Estimates for ideal, clean interfaces

P42/mnm Ti2N (111)/Pm-3m LaCd (110) interface by ML-r²SCAN+rVV10 -> work of separation 2.51 J/m²
I-4 ZnAl2Se4 (001)/I41/a SrZnF4 (001) interface by ML-r²SCAN+rVV10 -> work of separation 1.18 J/m²
Im-3m Fe (100)/Pm-3m FeNi3 (100) interface by ML-r²SCAN+rVV10 -> work of separation 4.75 J/m²
I4/mcm Mo5Si3 (101)/R-3 MgPdF6 (01-12) interface by ML-r²SCAN+rVV10 (remark: this method failed a lab check: work of separation) -> work of separation 3.75 J/m²
I-42m Cu2CdSiTe4(001) on Fm-3m MgO(100) by ML-r²SCAN+rVV10 -> work of separation 0.51 J/m²
P6/mmm YB2(11-20) on P63/mcm Zr5Si3(10-10) by ML-r²SCAN+rVV10 -> work of separation 3.21 J/m²
P63/mmc La (0001)/P63/mmc Na3P (0001) interface by ML-r²SCAN+rVV10 (remark: this method failed a lab check: work of separation) -> work of separation 0.88 J/m²
C2/c Ba2ZnO3(001) on Fm-3m MgO(100) by ML-r²SCAN+rVV10 -> work of separation 0.83 J/m²
Pnnm PtGe2(101) on Fm-3m CaSe(100) by ML-r²SCAN+rVV10 (remark: this method failed a lab check: work of separation) -> work of separation 0.68 J/m²
Pm-3m Ca3PN (110)/I41/amd GdVO4 (100) interface by ML-r²SCAN+rVV10 -> work of separation 1.05 J/m²
I41md TaP(001) on R-3c PrAlO3(01-12) by ML-r²SCAN+rVV10 (remark: this method failed a lab check: work of separation) -> work of separation 1.9 J/m²
I4/mmm NbGa3 (001)/Fd-3m LuRh2 (111) interface by ML-r²SCAN+rVV10 -> work of separation 3.87 J/m²